Machine-learning estimates, not calculations

{"compound": "diamond cubic silicon", "space_group": "Fd-3m", "system": "Pd_Si–v_Si pair", "method": "surrogate HSE06 hybrid DFT", "remark": "shallow levels aren't counted", "transition level ε(2-/-) measured down from the CBM [eV]": 0.32}
{"compound": "monoclinic ZrO2", "space_group": "P21/c", "system": "C on O's site next to interstitial Fe", "method": "ML-predicted HSE06 hybrid DFT", "binding energy of the complex (C_O^•••• + Fe_i^•• ⇌ (C_O–Fe_i)^••••••, positive = bound) [eV]": -0.1}
{"compound": "4H-silicon carbide", "system": "Ag_Si–F_i pair", "method": "surrogate HSE06 hybrid DFT", "binding energy of the complex (Ag_Si′′′ + F_i′ ⇌ (Ag_Si–F_i)′′′′, positive = bound) [eV]": -0.79}
{"compound": "zinc-blende gallium arsenide", "system": "O_As–Cu_i pair", "method": "ML-HSE06 hybrid DFT", "binding energy of the complex (Fermi level in the middle of the gap, positive = bound) [eV]": 0.47}
{"compound": "beta-Si3N4", "space_group": "P63/m", "system": "Ta on Si's site next to interstitial K", "method": "surrogate HSE06 hybrid DFT", "binding energy of the complex (Fermi level in the middle of the gap, positive = bound) [eV]": -0.3}
{"compound": "o-hafnium oxide", "space_group": "Pca21", "system": "La_Hf–Ni_i pair", "method": "surrogate HSE06 hybrid DFT", "remark": "shallow levels aren't counted", "transition level ε(3-/2-) measured from the VBM [eV]": 5.46}
{"compound": "rutile germanium dioxide", "system": "interstitial Lu (Lu_i) diffusion, 3+ charge state", "method": "ML-predicted r2SCAN meta-GGA", "migration barrier [eV]": 1.49}
{"compound": "zinc-blende ZnS", "space_group": "F-43m", "system": "Al_Zn–Li_i pair", "method": "surrogate HSE06 hybrid DFT", "binding energy of the complex (neutral defects, positive = bound) [eV]": 1.02}
{"compound": "C (carbon)", "space_group": "Fd-3m", "system": "Sn substitutional next to a vanadium substitutional", "method": "ML-predicted HSE06 hybrid DFT", "binding energy of the complex (Sn_C^× + vanadium_C^• + h⁺ ⇌ (Sn_C–vanadium_C)^••, positive = bound) [eV]": 0.29}
{"compound": "wurtzite aluminum nitride", "system": "v_Al–N_i pair", "method": "surrogate HSE06 hybrid DFT", "remark": "shallow levels aren't counted", "transition level ε(4-/3-) measured from the VBM [eV]": 4.79}
{"compound": "θ-alumina", "space_group": "C2/m", "system": "I_O–v_Al pair", "method": "ML-HSE06 hybrid DFT", "binding energy of the complex (neutral defects, positive = bound) [eV]": 9.91}
{"compound": "wurtzite zinc oxide", "space_group": "P63mc", "system": "C_Zn–Cr_i pair", "method": "ML-predicted HSE06 hybrid DFT", "remark": "shallow levels aren't counted", "transition level ε(4+/5+) measured from the VBM [eV]": 0.01}
{"compound": "HfZrO4", "space_group": "Pc", "system": "La on Zr's site next to Sc on Hf's site, an ordered alloy", "method": "estimated HSE06 hybrid DFT", "remark": "shallow levels aren't counted", "transition level ε(+/2+) measured from the VBM [eV]": 0.46}
{"compound": "orthorhombic yttrium fluoride", "system": "interstitial N (N_i) diffusion, 1- charge state", "method": "estimated HSE06 hybrid DFT", "migration barrier [eV]": 0.94}
{"compound": "zinc-blende GaSb", "space_group": "F-43m", "system": "Al on Ga's site next to Ga on Sb's site", "method": "surrogate HSE06 hybrid DFT", "binding energy of the complex (neutral defects, positive = bound) [eV]": 0.23}
{"compound": "InGaZnO4 (IGZO)", "space_group": "P2/m", "system": "As_In–Co_i pair, alloy with ordered site occupancy", "method": "estimated HSE06 hybrid DFT", "binding energy of the complex (As_In^× + Co_i^• ⇌ (As_In–Co_i)^•, positive = bound) [eV]": 0.59}